Formula  Space group  Case  Functional  Remark  Result
MnTiTa$_2$Mg$_8$N$_{12}$  #119  -  ML-HSE06 hybrid DFT  -  predicted E$_g$ 0.1 eV
Ti-terminated Ti$_2$SC(0001)/Sr(111) interface  -  -  ML-r²SCAN+rVV10  this method failed a lab check  work of separation 2.0 J/m²
junction between SiGe (Ge fraction 0.09375) and SiGe (Ge fraction 0.65625) on Si$_{0.75}$Ge$_{0.25}$(110)  -  -  ML-HSE06 with spin–orbit coupling  this method failed a lab check  E$_v$(Si$_{0.90625}$Ge$_{0.09375}$) - E$_v$(Si$_{0.34375}$Ge$_{0.65625}$) -0.5 eV
monoclinic BiBa$_2$SbO$_6$  -  K atom occupying a Ba lattice site ($\mathrm{K_{Ba}}$), at the chemical potential limit most favorable to the defect  ML-r²SCAN with HSE06 band edges  further charges may be stable  defect formation energy at mid-gap -0.6 eV